A fitted model's guesses for real and hypothetical materials.

Within ML-r2SCAN, the Th_Ti + Ti_Th antisite pair in hexagonal ThTiGe<sub>3</sub> (P6<sub>3</sub>/mmc, No. 194) (charge: 0) is found to have a site-exchange energy for two neighboring atoms of 3.30 eV. Within ML-RPBE, a (10-12)-oriented surface of hexagonal Th<sub>6</sub>Mg<sub>5</sub>MnInSi<sub>5</sub> (P6/mmm, No. 191) is found to have a RPBE-calculated oxygen adsorption energy ΔE_O* of -2.66 eV.